ML estimates for possibly hypothetical materials.

LiCu3HfTe4 [P-43m] / ML-r²SCAN shifted to the HSE06 gap / onset of direct absorption at 1 per μm: 2.66 eV